Properties predicted by machine learning for materials that may not exist.

ML-r²SCAN+rVV10 run on amorphous InSiTe (atomic ratio In:Si:Te = 40:12:48) (remark: a learned potential made the glass) finished: density = 5.52 g/cc
ML-r²SCAN with HSE06 band edges run on silver orthosilicate (Ag4SiO4) (P4_2/n), Br replacing O (remark: further charges may be stable) finished: charge-state transition level (+/0) referenced to the VBM = 1.61 eV
ML-r²SCAN run on Ta2KRb3Na2O8(100) surface (P1) finished: surface energy = 0.36 J/m²
ML-r²SCAN run on niobyl phosphate (NbO(PO4)) (P2_12_12_1), (001) facet, from the bulk band edges finished: ionization potential (IP) = 9.36 eV
ML-HSE06 run on C14H14B2AgN2O8S4 (P-1) finished: estimated bandgap energy = 1.17 eV
ML-r²SCAN run on GaPd3Ca2 (R-3m) finished: estimated bandgap energy = 0.00 eV
ML-r²SCAN, quasi-harmonic to first order run on V2KO4 (Pmmn) finished: α_V/3 at 300 K (r2SCAN) = 12.5 10⁻⁶/K
ML-HSE06+D3 run on boron trioxide (B2O3) (Cmc2_1) finished: estimated bandgap energy = 10.15 eV
ML-r²SCAN run on Cs2Te2S (Pnma) finished: average electron effective mass = 0.86 m₀
ML-r²SCAN+rVV10 run on Cs3CaSn2Br9 (Pc) finished: estimated bandgap energy = 2.33 eV
ML-r²SCAN+rVV10 run on TcCs2O3F3 (Cmc2_1) finished: average electron effective mass = 14.8 m₀
ML-r²SCAN run on chromium diboride (CrB2) (P6/mmm), (10-10) facet finished: surface energy = 2.66 J/m²
ML-r²SCAN run on Ru3Sb/Al2O3 (remark: a learned potential made the glass) finished: rigid work of separation = 0.38 J/m²
ML-r²SCAN run on Ta8Ti3Fe5Pt2 (C2/m) finished: shear modulus μ = 81 GPa
ML-r²SCAN and HSE06 run on ReSm6O12 (R-3) finished: high-frequency dielectric constant = 4.22
ML-r²SCAN+rVV10 with HSE06 band edges run on ZrSe3 monolayer contacted by Zn(0001) (remark: this method failed a lab check) finished: Schottky barrier height for electrons = 0.41 eV
ML-r²SCAN run on Zn3CaSr2 (P4/mmm) finished: formation enthalpy = -0.18 eV/atom
ML-r²SCAN run on Y3La3Ca2Sr2 (Fmm2) finished: free-carrier plasma frequency = 1.50 eV
ML-HSE06 run on PZT 75/25 (Pb4Zr3TiO12) (Cm) finished: ε(0) = 67
ML-r²SCAN run on CoLaCa2 (P4mm) finished: free-carrier plasma frequency = 2.20 eV
ML-r²SCAN run on Ir3ZrY2 (P6_3/mmc) finished: shear modulus μ = 58 GPa
ML-BEEF-vdW, on RPBE's structures run on AlTa2C(0001) surface (P6_3/mmc) finished: CO adsorption energy (BEEF-vdW) = -2.49 eV
ML-r²SCAN+rVV10 run on Ca4As2O(001) (I4/mmm)/ZrO2(110) (Pca2_1) (remark: this method failed a lab check) finished: work of separation = 1.39 J/m²
ML-r²SCAN run on ZnRh/Al2O3 (remark: a learned potential made the glass; this method failed a lab check) finished: metal gate effective work function = 4.16 eV
ML-RPBE run on AlRhFe6(001) surface (P4/mmm) finished: RPBE adsorption energy of O = -0.68 eV
ML-r²SCAN run on strontium orthotellurate (Sr3TeO6) (P2_1/c) finished: bulk modulus B_0 = 111 GPa
ML-HSE06 run on calcium iodate (Ca(IO3)2) (P2_1/c) finished: estimated bandgap energy = 5.24 eV
ML-r²SCAN+rVV10 run on Cs4Te2N3As (Pm), (101) surface finished: surface energy = 0.21 J/m²
ML-r²SCAN with hybrid band edges run on Ge0.9In0.1O1.95 on 4H-SiC (remark: a learned potential made the glass; this method failed a lab check) finished: conduction-band offset (Ge0.9In0.1O1.95 minus 4H-SiC) = -0.41 eV
ML-HSE06 run on Co5Ga5V3Nb2Li5 (P-1) finished: estimated bandgap energy = 0.66 eV
ML-r²SCAN run on InP(001)–Sc3Si5 interface finished: interfacial energy = 0.12 J/m²
ML-r²SCAN with HSE06 band edges run on α-Ga2O3(0001)–TiRh3 interface (remark: this method failed a lab check) finished: Schottky barrier height for electrons = 0.62 eV